Estimated by a model fitted to DFT

CaAgAs(0001) deposited on hexagonal CdSe(10-10) was studied in surrogate r²SCAN+rVV10, where its work of separation (WoS) equals 0.93 J m-2.
ScPt₃(100) deposited on ZnSiN₂(010) was studied in surrogate r²SCAN+rVV10 (remark: this method failed a lab check: work of separation), where its work of separation (WoS) equals 2.47 J m-2.
a film of Fe(110) on CeO₂(110) (fluorite type) was studied in surrogate r²SCAN+rVV10 (remark: this method failed a lab check: a work of adhesion's change between two substrates), where its interfacial cleavage energy equals 1.88 J m-2.
Within surrogate r²SCAN+rVV10, CsBr(100) deposited on HfPdSn(100) is found to have a work of separation (WoS) of 0.78 J m-2.
Within surrogate r²SCAN+rVV10, a film of Al(111) on PtCoO₂(11−20) (delafossite type) (remark: this method has passed no lab check, and failed one on pairs that react) is found to have an interfacial cleavage energy of 3.31 J m-2.
Within surrogate r²SCAN+rVV10, Ag(111) deposited on V₃Sb(100) is found to have a work of separation (WoS) of 2.26 J m-2.
P63/mmc Ti2AlC(0001) on Fm-3m PtSn2(111) was studied in surrogate r²SCAN+rVV10, where its work of separation (WoS) equals 2.91 J m-2.
SrGd₂O₄(001) deposited on InOF(011) was studied in surrogate r²SCAN+rVV10, where its work of separation (WoS) equals 1.59 J m-2.
Within surrogate r²SCAN+rVV10, hexagonal NbN(10-10) deposited on ZnCr₂O₄(100) (remark: this method failed a lab check: work of separation) is found to have a work of separation (WoS) of 1.82 J m-2.
Within surrogate r²SCAN+rVV10, SnS(100) deposited on B₆O(10-11) is found to have a work of separation (WoS) of 1.65 J m-2.
Pm-3n Mo3Si(100) on P4/mmm PdHg(101) was studied in surrogate r²SCAN+rVV10, where its work of separation (WoS) equals 2.81 J m-2.
t-HfO₂(100) deposited on LaNbO₄(010) was studied in surrogate r²SCAN+rVV10, where its work of separation (WoS) equals 1.46 J m-2.
BaAg₅(0001) deposited on Tc(0001) was studied in surrogate r²SCAN+rVV10, where its work of separation (WoS) equals 2.62 J m-2.
TbZn(100) deposited on KCl(100) was studied in surrogate r²SCAN+rVV10 (remark: this method failed a lab check: work of separation), where its work of separation (WoS) equals 0.34 J m-2.
Within surrogate r²SCAN+rVV10, Cmcm AgCuS(001) on Fm-3m Xe(111) is found to have a work of separation (WoS) of 0.18 J m-2.
Fm-3m Pd(100) on P63/mmc NiSb(10-11) was studied in surrogate r²SCAN+rVV10, where its work of separation (WoS) equals 3.53 J m-2.
Within surrogate r²SCAN+rVV10, FeAl₃Si₂(001) deposited on LiTl(111) is found to have a work of separation (WoS) of 1.79 J m-2.
Pnma PtGe(001) on R-3m Sr3V2O8(01-12) was studied in surrogate r²SCAN+rVV10 (remark: this method failed a lab check: work of separation), where its work of separation (WoS) equals 0.97 J m-2.
Within surrogate r²SCAN+rVV10, YMg(110) deposited on NdPt₂(100) is found to have a work of separation (WoS) of 3.05 J m-2.
ZrGe(010) deposited on KDyS₂(0001) was studied in surrogate r²SCAN+rVV10 (remark: this method failed a lab check: work of separation), where its work of separation (WoS) equals 0.67 J m-2.
Within surrogate r²SCAN+rVV10, CuScS₂(11-20) deposited on LaCuO₂(01-12) is found to have a work of separation (WoS) of 1.17 J m-2.
Within surrogate r²SCAN+rVV10, Ba₃P₂O₈(0001) deposited on hexagonal MoS₂(0001) is found to have a work of separation (WoS) of 0.3 J m-2.
Within surrogate r²SCAN+rVV10, a film of Ag(001) on LaB₆(111) (calcium hexaboride type) (remark: this method has passed no lab check, and failed one on pairs that react) is found to have an interfacial cleavage energy of 1.37 J m-2.
V(110) deposited on Bi₂Al₄O₉(100) was studied in surrogate r²SCAN+rVV10 (remark: this method failed a lab check: work of separation), where its work of separation (WoS) equals 0.49 J m-2.